# Estimates from a network trained on simulations for real and hypothetical materials (not first-principles results)

[ML-r2SCAN meta-GGA] Zn3Ta on amorphous HfO2 (remark: a learned potential made the glass; this method failed a lab check): WF_eff = 3.79 eV
[ML-r2SCAN meta-GGA] largely disordered PtZr on amorphous HfO2 with 7 O/nm² between them (remark: a learned potential made the glass; this method failed a lab check): WF_eff = 3.97 eV